Task: estimate the ML-r2SCAN+rVV10 result for Ag(100) (Fm-3m) on top of CuAl2(101) (I4/mcm) (remark: this method failed a lab check).
Answer: work of separation 2.27 J/m²

Task: estimate the ML-r2SCAN+rVV10 result for P4/ncc Sr3SiO5(100) on F-43m GaAs(100) (remark: this method failed a lab check).
Answer: work of separation 1.14 J/m²

Task: estimate the ML-r2SCAN+rVV10 result for TiSi2(111) (Fddd) on top of GeF2(011) (P212121) (remark: this method failed a lab check).
Answer: work of separation 0.59 J/m²

Q: What does ML-r2SCAN+rVV10 give for VNi3(101) (I4/mmm) on top of HoNiSb(110) (F-43m) (remark: this method failed a lab check)?
A: The work of separation is 3.57 J/m².

Q: What does ML-r2SCAN+rVV10 give for Pnma Ni3B(010) on Fd-3m Si(100), fit 3 (remark: this method failed a lab check)?
A: The work of separation is 4.42 J/m².

Q: What does ML-r2SCAN+rVV10 give for Co2MnAl(110) (Fm-3m) on top of BiO2(111) (C2/c) (remark: this method failed a lab check)?
A: The work of separation is 3.43 J/m².

Q: What does ML-r2SCAN+rVV10 give for NbGa3(001) (I4/mmm) on top of CuCl(110) (F-43m) (remark: this method failed a lab check)?
A: The work of separation is 1.27 J/m².

Task: estimate the ML-r2SCAN+rVV10 result for P4/nmm BiOCl(001) on Pm-3m CoAl(110) (remark: this method failed a lab check).
Answer: work of separation 0.46 J/m²